Predictions of a model fitted to DFT

With ML-r2SCAN on a learned potential's paths, we obtain for V_Sn migration in Sn3Ge3IrRu (P4/mmm) (path: the easiest) an activation barrier for hopping of 0.96 eV.
Calculations on a (100)-oriented surface of inverse spinel MgGa2O4 (P4122) (from the bulk band edges) with ML-HSE06 yield an ionization potential (IP) of 8.59 eV.
With ML-r²SCAN, we obtain for a (100)-oriented surface of Zr4PTe4 (C2/m) a work function of 4.44 eV.
With ML-r²SCAN, we obtain for LiLa4PdO8 (Cmmm) a m_h of 7.4 m_0.